Machine-learning estimates for real and hypothetical materials (not first-principles results)

ML-r²SCAN+U run on MnV₂CoO₇ (C2/m, no. 12) finished: incompressibility = 100 GPa
ML-DFT (r2SCAN) run on Na₆Ca₄Hf₅Ga₆As₆N₄ (P4/mmm, no. 123) finished: incompressibility = 63 GPa
ML-DFT (r2SCAN) run on RhPtP (F-43m) finished: incompressibility = 226 GPa
ML-DFT (r2SCAN) run on Sc₂TiP₃ (C2/m, no. 12) finished: incompressibility = 115 GPa